InGaAs2(001) [zincblende (100)] covered by TlSbTe2(10-14) | ML-r²SCAN+rVV10 (remark: this method failed a lab check) | ideal work of separation (W_sep) 0.66 J m⁻²